Machine-learning estimates, not calculations

{"compound": "theta-Al2O3", "space_group": "C2/m", "system": "Sc on Al's site next to Ti on Al's site", "method": "surrogate HSE06", "neutral binding energy [eV]": 0.09}
{"compound": "HfO2", "system": "O-site Se with an adjacent O vacancy carrying total charge 0, monoclinic", "method": "estimated HSE06", "migration barrier [eV]": 3.29}
{"compound": "α-quartz SiO2", "system": "As on Si's site next to interstitial Cu", "method": "surrogate HSE06", "remark": "shallow levels aren't counted", "transition level above valence band (+2/+1) [eV]": 2.25}
{"compound": "germanium", "system": "single S atom replacing Ge in the first coordination shell of Au substituting for Ge", "method": "estimated HSE06", "remark": "shallow levels aren't counted", "+1/0 thermodynamic level (from VBM) [eV]": 0.19}